Machine-learning estimates, not calculations

ML-predicted HSE run on monoclinic gallia, La(Ga)-V(Ga) pair (remark: shallow levels aren't counted) finished: charge-state transition level (2-/3-) referenced to the VBM = 2.28 eV
estimated HSE run on wurtzite AlN (space group P63mc), interstitial Cl next to interstitial N (remark: shallow levels aren't counted) finished: charge-state transition level (2-/4-) referenced to the VBM = 5.31 eV
ML-predicted HSE run on 4H-silicon carbide (space group P63mc), Se(Si)-Si(C) pair (remark: shallow levels aren't counted) finished: charge-state transition level (+/0) referenced to the VBM = 2.08 eV
ML-predicted HSE run on beta-silicon nitride, Mg(Si)-P(N) pair (remark: shallow levels aren't counted) finished: charge-state transition level (-/2-) referenced to the VBM = 2.87 eV
estimated HSE run on low quartz (silicon dioxide), Al(Si)-Zn(Si) pair (remark: shallow levels aren't counted) finished: charge-state transition level (0/-) referenced to the VBM = 1.7 eV
surrogate HSE run on hexagonal La2O3 (space group P-3m1), C on O's site next to interstitial Cu (remark: shallow levels aren't counted) finished: charge-state transition level (5+/3+) referenced to the VBM = 2.74 eV
ML-estimated HSE run on baddeleyite-type hafnium dioxide, O(Hf)-Y(Hf) pair (remark: shallow levels aren't counted) finished: charge-state transition level (2+/+) referenced to the VBM = 0.35 eV
ML-HSE run on cubic indium sesquioxide, N(O)-Cr(i) pair (remark: shallow levels aren't counted) finished: charge-state transition level (2+/+) referenced to the VBM = 1.78 eV
ML-HSE run on h-boron nitride (space group P63/mmc), C(N)-Cl(N) pair (remark: shallow levels aren't counted) finished: charge-state transition level (2+/+) referenced to the VBM = 0.23 eV
estimated HSE run on rutile stannic oxide, Se(O)-V(Sn) pair (remark: shallow levels aren't counted) finished: charge-state transition level (0/-) referenced to the VBM = 2.22 eV
ML-HSE run on IGZO (space group P2/m), Nb(In)-Re(Ga) pair, ordered alloy (remark: shallow levels aren't counted) finished: charge-state transition level (5+/4+) referenced to the VBM = 1.26 eV
ML-estimated HSE run on α-aluminium oxide, Ca(Al)-Na(Al) pair (remark: shallow levels aren't counted) finished: charge-state transition level (0/-) referenced to the VBM = 1.33 eV
ML-HSE run on ordered Hf0.5Zr0.5O2 (space group Pc), Na(Zr)-Cu(i) pair, ordered alloy (remark: shallow levels aren't counted) finished: charge-state transition level (2-/4-) referenced to the VBM = 5.27 eV
surrogate HSE run on hafnon (hafnium orthosilicate), Ti(Si)-K(i) pair (remark: shallow levels aren't counted) finished: charge-state transition level (2-/3-) referenced to the VBM = 6.99 eV
surrogate HSE run on monoclinic ZrO2 (space group P21/c), Mo on Zr's site next to Nb on Zr's site (remark: shallow levels aren't counted) finished: charge-state transition level (-/2-) referenced to the VBM = 4.7 eV
ML-predicted HSE run on gallium(III) nitride, As(N)-Sr(Ga) pair (remark: shallow levels aren't counted) finished: charge-state transition level (3+/2+) referenced to the VBM = 0.28 eV
ML-predicted HSE run on cubic Y2O3 (space group Ia-3), Si on Y's site next to interstitial Mn (remark: shallow levels aren't counted) finished: charge-state transition level (-/2-) referenced to the VBM = 5.08 eV